# Output of a DFT surrogate for materials that may not exist

Compound & Space group & Functional & Predicted band gap E$_{g}$ [eV] \\
\hline
Lu2YC & Immm & ML-r2SCAN+D4 & 0.00 \\